Approximate values from a learned model for possibly hypothetical materials (not first-principles results):

ML-DFT (r2SCAN) predicts that CuY2Se2 in Ibam has an absorption of a small sphere in water (400 to 700 nm) of 15.8 μm²/μm³.
ML-r²SCAN+U predicts that FeNd2Mn2O7 in I4/mmm has an absorption of a small sphere in water (400 to 700 nm) of 7.08 μm²/μm³.
ML-DFT (r2SCAN) predicts that MgFeTa in I4/mmm has an absorption of a small sphere in water (400 to 700 nm) of 12.1 μm²/μm³.
ML-DFT (r2SCAN) gives Y8Tl4Cu7Au in P312 an absorption of a small sphere in water (400 to 700 nm) of 19.9 μm²/μm³.
ML-DFT (r2SCAN) predicts that In18Bi3Pd2Pt in C2 has an absorption of a small sphere in water (400 to 700 nm) of 9.3 μm²/μm³.
ML-DFT (r2SCAN) predicts that ZrSeSi2 in Immm has an absorption of a small sphere in water (400 to 700 nm) of 10.8 μm²/μm³.
ML-DFT (r2SCAN) predicts that Hf3Ru2Ga in P4/mmm has an absorption of a small sphere in water (400 to 700 nm) of 11.1 μm²/μm³.
ML-DFT (r2SCAN) gives Mg5Zr2Zn10Ga4 in P-4m2 an absorption of a small sphere in water (400 to 700 nm) of 9.3 μm²/μm³.
ML-DFT (r2SCAN) gives Al13Fe10Ir3Pt3 in R-3m an absorption of a small sphere in water (400 to 700 nm) of 17.0 μm²/μm³.
ML-DFT (r2SCAN) predicts that Sc4Ag2InGa in R-3m has an absorption of a small sphere in water (400 to 700 nm) of 18.1 μm²/μm³.
ML-DFT (r2SCAN) gives Rh2Ta9Se6 in P-62m an absorption of a small sphere in water (400 to 700 nm) of 13.0 μm²/μm³.
ML-DFT (r2SCAN) gives RuAg2Au6 in P63mc an absorption of a small sphere in water (400 to 700 nm) of 18.4 μm²/μm³.